Estimated by a model fitted to DFT

1. AlN(10-10) grown on CuInO2(01-12): surrogate r2SCAN+rVV10 work of separation (WoS) 1.7 J m⁻²
2. La2Hf2O7(110) grown on Gd2Sn2O7(110): surrogate r2SCAN+rVV10 work of separation (WoS) 2.45 J m⁻²
3. Ta2B(101) grown on Cu(111): surrogate r2SCAN+rVV10 work of separation (WoS) 3.68 J m⁻²
4. SrGa4(112) grown on SrTiO3(100): surrogate r2SCAN+rVV10 (remark: this method failed a lab check: work of separation) work of separation (WoS) 1.02 J m⁻²
5. B13C2(0001) grown on PaAs(100): surrogate r2SCAN+rVV10 work of separation (WoS) 2.41 J m⁻²
6. HfMo2(111) grown on TiS3(10-1): surrogate r2SCAN+rVV10 (remark: this method failed a lab check: work of separation) work of separation (WoS) 4.03 J m⁻²
7. cubic C(100) grown on RuS2(100): surrogate r2SCAN+rVV10 work of separation (WoS) 3.33 J m⁻²
8. NbAs2(001) grown on Si2N2O(100): surrogate r2SCAN+rVV10 (remark: this method failed a lab check: work of separation) work of separation (WoS) 2.62 J m⁻²
9. TiN(001)/NbC(110) (rock salt type) interface: surrogate r2SCAN+rVV10 (remark: this method has passed no lab check, and failed one on pairs that react) interfacial cleavage energy 2.77 J m⁻²
10. Ni3P(100) grown on ZrRh3(100): surrogate r2SCAN+rVV10 work of separation (WoS) 4.01 J m⁻²
11. R-3 CaPdF6(01-12) on Pnma SrZnO2(001): surrogate r2SCAN+rVV10 work of separation (WoS) 1.34 J m⁻²
12. WC(11-20) grown on LaTaO4(001): surrogate r2SCAN+rVV10 (remark: this method failed a lab check: work of separation) work of separation (WoS) 1.7 J m⁻²
13. InSe(0001) (P6_3/mmc) grown on BaCu2S2(101): surrogate r2SCAN+rVV10 work of separation (WoS) 0.39 J m⁻²
14. Pd4S(100) grown on HfC(100): surrogate r2SCAN+rVV10 work of separation (WoS) 2.93 J m⁻²
15. Al(110) grown on ScNi2(110): surrogate r2SCAN+rVV10 work of separation (WoS) 4.35 J m⁻²
16. Pm-3n V3Sn(110) on I4/mmm TiAl3(101): surrogate r2SCAN+rVV10 work of separation (WoS) 4.48 J m⁻²